Machine-learning estimates, not calculations

Q: What does ML-estimated r2SCAN+rVV10 give for cubic Pd(111) on a cubic Nb(110) substrate?
A: The work of separation is 5.04 J/m².

Q: What does ML-estimated r2SCAN+rVV10 give for tetragonal Gd$_2$BiO$_2$(001) on an orthorhombic FeAs$_2$(101) substrate (remark: this method failed a lab check: work of separation)?
A: The work of separation is 2.59 J/m².

Task: estimate the ML-estimated r2SCAN+rVV10 result for cubic Pt(110) on a cubic Nb$_3$Ge(100) substrate.
Answer: work of separation 6.02 J/m²

Q: What does ML-estimated r2SCAN+rVV10 give for orthorhombic WTe$_2$(001) on a tetragonal Pr$_2$O$_2$Te(101) substrate (remark: this method failed a lab check: work of separation)?
A: The work of separation is 0.38 J/m².

Task: estimate the ML-estimated r2SCAN+rVV10 result for P63/mmc Ru(0001) on Im-3m Na(110).
Answer: work of separation 1.6 J/m²

Q: What does ML-estimated r2SCAN+rVV10 give for tetragonal W$_2$B(101) on a cubic Na(110) substrate?
A: The work of separation is 1.5 J/m².

Task: estimate the ML-estimated r2SCAN+rVV10 result for orthorhombic FeB(001) on a cubic InTe(100) substrate.
Answer: work of separation 1.43 J/m²

Task: estimate the ML-estimated r2SCAN+rVV10 result for tetragonal Zr$_2$Ni(101) on an orthorhombic Ru$_5$Si$_3$(010) substrate.
Answer: work of separation 4.59 J/m²

Task: estimate the ML-estimated r2SCAN+rVV10 result for cubic PrCd(110) on a monoclinic HfSe$_3$(001) substrate (remark: this method failed a lab check: work of separation).
Answer: work of separation 1.95 J/m²

Task: estimate the ML-estimated r2SCAN+rVV10 result for cubic PaN(100) on a hexagonal Re(0001) substrate.
Answer: work of separation 3.5 J/m²

Task: estimate the ML-estimated r2SCAN+rVV10 result for hexagonal CrSb(0001) on a rhombohedral SbI$_3$(01$\bar{1}$2) substrate (remark: this method failed a lab check: work of separation).
Answer: work of separation 1.71 J/m²

Q: What does ML-estimated r2SCAN+rVV10 give for orthorhombic Ni$_2$Ge(100) on an orthorhombic IrGe(001) substrate?
A: The work of separation is 2.64 J/m².